Estimated by a model fitted to DFT

1. Bi(0001)/molybdenum disilicide-type WSi₂(101): estimated r2SCAN+rVV10 (remark: this method has passed no lab check, and failed one on pairs that react) work of separation (WoS) 1 J m-2
2. B2 TbZn(110) on top of tetragonal Hf₃Si₂(110): estimated r2SCAN+rVV10 work of interfacial separation 3.08 J m-2
3. hexagonal Mg(0001) on top of orthorhombic Cu₂SnTe₃(121): estimated r2SCAN+rVV10 work of interfacial separation 1.07 J m-2
4. CsCl-type PrMg(100) on top of TiAl3-type NbGa₃(112): estimated r2SCAN+rVV10 work of interfacial separation 2.41 J m-2
5. Ba(110)/TaN-terminated TaN(11−21) (ε-TaN type): estimated r2SCAN+rVV10 (remark: this method has passed no lab check, and failed one on pairs that react) work of separation (WoS) 1.98 J m-2
6. α-Ga(001) on top of pyrochlore-type La₂Zr₂O₇(110): estimated r2SCAN+rVV10 (remark: this method failed a lab check: work of separation) work of interfacial separation 0.67 J m-2
7. hexagonal TaB₂(0001) on top of FeB-type TiB(101): estimated r2SCAN+rVV10 work of interfacial separation 5.86 J m-2
8. B2 PrHg(111) on top of tetragonal Sr₃SiO₅(110): estimated r2SCAN+rVV10 (remark: this method failed a lab check: work of separation) work of interfacial separation 1.59 J m-2
9. rhombohedral SmSI(0001) on top of α-CaF₂(111): estimated r2SCAN+rVV10 work of interfacial separation 0.21 J m-2
10. t-HfO₂(001) on top of β-Li₃Sb(110): estimated r2SCAN+rVV10 work of interfacial separation 0.86 J m-2
11. C11b TaNi₂(112) on top of cubic LaS(100): estimated r2SCAN+rVV10 work of interfacial separation 2.3 J m-2
12. CsCl-type HoMg(100) on top of hexagonal Li₃As(0001): estimated r2SCAN+rVV10 (remark: this method failed a lab check: work of separation) work of interfacial separation 1.12 J m-2